Estimated by a model fitted to DFT

ML-r2SCAN+rVV10 predicts that P63mc BeO(10-10) on R-3m KErS2(10-14) has a work of separation of 0.83 J/m^2.

ML-r2SCAN+rVV10 predicts that cubic RbF (100) on top of trigonal CuScS2 (11-20) has a work of separation of 0.81 J/m^2.

ML-r2SCAN+rVV10 gives Nb(110) on Bi2O3(−101) (bismite structure) (remark: this method failed a lab check: a work of adhesion's change between two substrates) a work of separation of 2.63 J/m^2.

ML-r2SCAN+rVV10 gives body-centered cubic V (100) on top of hexagonal perovskite Ba5Ta4O15 (0001) (remark: this method failed a lab check: work of separation) a work of separation of 1.37 J/m^2.

ML-r2SCAN+rVV10 predicts that Fm-3m Al(100) on P213 RhSi(100) has a work of separation of 2.51 J/m^2.

ML-r2SCAN+rVV10 predicts that β-Co (100) on top of tetragonal LaOF (101) (remark: this method failed a lab check: work of separation) has a work of separation of 1 J/m^2.

ML-r2SCAN+rVV10 predicts that R-3 Pd20Te7(01-12) on Pm-3m YPt3(100) has a work of separation of 2.83 J/m^2.

ML-r2SCAN+rVV10 predicts that tetragonal TiAlN2 (001) [rock salt (100)] on top of tetragonal BaSrTi2O6 (110) [perovskite (100)] (remark: this method failed a lab check: work of separation) has a work of separation of 3.78 J/m^2.

ML-r2SCAN+rVV10 gives monoclinic TaAs2 (10-1) on top of tetragonal BaAl2Te4 (100) (remark: this method failed a lab check: work of separation) a work of separation of 0.38 J/m^2.

ML-r2SCAN+rVV10 predicts that cubic Nb3Al2C (100) on top of tetragonal ZrH2 (112) has a work of separation of 3 J/m^2.

ML-r2SCAN+rVV10 gives bcc Cr (110) on top of rhombohedral CuInO2 (01-12) (remark: this method failed a lab check: work of separation) a work of separation of 2.7 J/m^2.

ML-r2SCAN+rVV10 predicts that monoclinic CuAl (001) on top of hexagonal LiPd (0001) has a work of separation of 3.16 J/m^2.

ML-r2SCAN+rVV10 predicts that K (110) in contact with TiSi-terminated Mn5Si3-structured Ti5Si3 (10−11) (remark: this method has passed no lab check, and failed one on pairs that react) has a work of separation of 0.94 J/m^2.

ML-r2SCAN+rVV10 predicts that I41/amd Sn(110) on P63/mmc Mg(10-11) has a work of separation of 1.42 J/m^2.

ML-r2SCAN+rVV10 gives cubic LaPt2 (110) on top of cubic BAs (110) (remark: this method failed a lab check: work of separation) a work of separation of 2.16 J/m^2.

ML-r2SCAN+rVV10 gives cubic LaZn (110) on top of cubic Rb3AuO (110) (remark: this method failed a lab check: work of separation) a work of separation of 1.68 J/m^2.